These calculated values have been blurred a little, so none is exact

With approximate HSE06, we obtain for the C-C pair (C_O–C_O) in monoclinic HfO2 (remark: C_O–C_O(+6) may not be converged; C_O–C_O(+4) has rearranged away from the named sites; a level of C_O–C_O may be missing) a (6+/4+) transition level above the valence band of 2.01 eV.